Machine-learning estimates, not calculations

At the estimated HSE06 level, substitutional P on the Hf sublattice next to a Li atom at an interstitial site in monoclinic HfO2 (P21/c) shows a binding energy (positive if they attract) (between neutral defects) of 2.56 eV.